Estimates, from a fitted model

Columns: ML-estimated bulk modulus [GPa]; ML-estimated heat of formation [eV/atom]; ML-estimated hardness [GPa]; ML-estimated point of fusion [K]; ML-estimated volume per atom [Å^3]
Sr2NaSmCo4O10, 134 -2.13 9 1631 11.61
NaCa2HC3, 53 -0.28 4.4 1201 14.30
LuScO3 (lutetium scandate), 178 -3.91 10 2445 12.04
P2.7Sb0.3N5, 118 -0.32 13 1312 11.47
Mg0.9263Mn0.0488Al0.102Si0.922O2.974 (Pnma), 166 -3.18 12 1700 10.39
VSe12, 16.0 -0.13 0.8 541 26.7
AlN3H2O10, 19.8 -0.86 1.2 461 11.51
RbSrF3 (rubidium strontium fluoride), 42.7 -3.67 0.9 1373 20.1
Gd4Ta2O9, 148 -3.51 10 2388 13.88
Mg0.27Fe1.73SiO4, 148 -2.33 7.4 1585 10.71
V4H4INO6, 72 -1.73 6.5 1270 11.39
Ca3Si3GeB18, 136 -0.33 21 2165 11.00
EuPd2.1Ir0.9B0.48, 151 -0.60 4.5 1548 16.39
BaCoSe2, 41.9 -1.27 2.1 1460 26.2
SrCl0.01Br0.99F, 50 -3.41 0.9 1223 21.7
Er2Zr2O7, 171 -3.84 13 2521 12.96